Formula	Space group	Case	Method	Remark	Result
a-SiO2/a-HfO2 (oxide layer: 50% In + 50% U)	-	-	ML-r2SCAN	a learned potential made the glass; this method failed a lab check; the HfO2 is largely crystalline	V_th shift -0.130 V
interface of Ge with AlAs0.3125P0.5625Sb0.125 on a (001) In0.375Ga0.625As substrate	-	-	ML-HSE06 + SOC	this method failed a lab check	conduction-band edge of the second layer above that of the first layer 0.02 eV
Al2O3/crystalline Nb3Au interface, with 4.5 interfacial O atoms per nm²	-	-	ML-r2SCAN	a learned potential made the glass; this method failed a lab check	eWF 4.19 eV
ZrO2/Be3Sc interface	-	-	ML-r2SCAN	a learned potential made the glass	unrelaxed W_sep 3.89 J m-2
non-crystalline bismuth zirconium oxide (Bi0.54Zr0.46O1.73)	-	-	ML-r²SCAN+rVV10	a learned potential made the glass	ρ 7.19 g/cm^3
ZnAl2SiN4	Cmc21	-	ML-r2SCAN	-	hole eff. mass 1.47 m_0
HgZnS2	Pmn21	Pt on Zn's site	ML-r²SCAN with HSE06 band edges	further charges may be stable	ε(+1/0) − E_v 0.56 eV
interface of SrSnxTi1−xO3 (x = 0.25) with YAlxIn1−xO3 (x = 0.25) on a (001) LSAT substrate	-	-	an ML model of a dielectric-dependent hybrid + SOC	this method failed a lab check	conduction-band edge of the second layer above that of the first layer 1.75 eV
monolayer ZrNCl on ZrC(100)	-	-	ML-r²SCAN+rVV10 with HSE06 band edges	this method failed a lab check	φ_Bn 0.05 eV
a-Mg-La-Nb (36 at.% La and 10 at.% Nb, balance Mg)	-	-	ML-r2SCAN	a learned potential made the glass	energy of formation from the elements 0.07 eV/atom
monoclinic PbHfPd2O8	C2/c	-	ML-r²SCAN+rVV10	-	compression modulus 181 GPa
monoclinic GeS2(001)/orthorhombic YF3(101) interface	-	-	ML-r²SCAN+rVV10	this method failed a lab check	interfacial work of separation 0.23 J m-2
interface of SrxPb1−xTiO3 (x = 0.5) with CaSnO3 on a (001) KTa0.25Nb0.75O3 substrate	-	-	an ML model of a dielectric-dependent hybrid + SOC	this method failed a lab check	conduction-band edge of the second layer above that of the first layer 0.44 eV
cubic YPd3(100)/fcc Cu(111) interface	-	-	ML-r²SCAN+rVV10	this method failed a lab check	interfacial work of separation 3.32 J m-2
AlN	F-43m	O on N's site	ML-HSE06	further charges may be stable	acceptor ionization energy (0/-1) 4.78 eV
monoclinic CsAuBr4	P2_1/c	-	ML-r²SCAN+rVV10	-	average electron effective mass 1.66 m_0